# ML estimates for materials that may not exist (not first-principles results)

ML-r2SCAN run on amorphous B81Sc19 oxynitride with 16% N (remark: a learned potential made the glass) finished: εs = 6.42
ML-r2SCAN run on melt-quenched amorphous Ba–Ge–S (7 at.% Ba, 55 at.% Ge and 38 at.% S) (remark: a learned potential made the glass) finished: εs = 20.8